Surrogate-model predictions

Calculations on the C–vacancy pair moving on the Sn sublattice in rutile tin dioxide (q=-4) with ML-r2SCAN yield a migration barrier of 2.46 eV. With estimated HSE06, we obtain for Ba at the Zr position paired with N at the O position in monoclinic zirconia (remark: shallow levels aren't counted) an acceptor ionization energy (0/-1) of 2.24 eV. With ML-HSE06, we obtain for Ti at the Hf position paired with a H interstitial defect in ferroelectric orthorhombic hafnium oxide (remark: shallow levels aren't counted) a (+1/0) defect level above the top of the valence band of 3.44 eV. With ML-predicted HSE06, we obtain for Ca at the Al position paired with W at the Al position in aluminum nitride an E$_b$ (positive means attraction) for E$_F$ at midgap of 0.87 eV. With ML-HSE06, we obtain for the Bi–vacancy pair moving on the C sublattice in diamond-cubic carbon (q=-2) a migration barrier of 9.89 eV. Calculations on Sn at the Ga position paired with a C interstitial defect in monoclinic gallium oxide with ML-predicted HSE06 yield an E$_b$ (positive means attraction) for Sn$_{Ga}^{•}$ + C$_{i}^{•}$ -> (Sn$_{Ga}$–C$_{i}$)$^{••}$ of -0.55 eV. Calculations on Sn at the Ti position paired with the Ti vacancy in rutile titanium dioxide with ML-estimated HSE06 yield an E$_b$ (positive means attraction) for Sn$_{Ti}^{×}$ + V$_{Ti}$′′′′ -> (Sn$_{Ti}$–V$_{Ti}$)′′′′ of -0.04 eV. Calculations on Fe at the In position paired with Sn at the In position in indium phosphide with ML-HSE06 (remark: shallow levels aren't counted) yield a (+1/0) defect level above the top of the valence band of 0.4 eV.